Machine-learning estimates, not calculations

Within ML-estimated r2SCAN+rVV10, Be(0001)/B-terminated Ta2B(001) (CuAl2 structure) (remark: this method has passed no lab check, and failed one on pairs that react) is found to have a work of separation of 3.86 J/m².